Values estimated by a neural network for possibly hypothetical materials (not calculations)

Sr2CuUO6 (P21/c) was studied in ML-DFT-r2SCAN, where its volume equals 13.9 Å³ per atom.

Ni6Nb2Mo2O17 (R32) was studied in ML-r²SCAN+U, where its volume equals 12.2 Å³ per atom.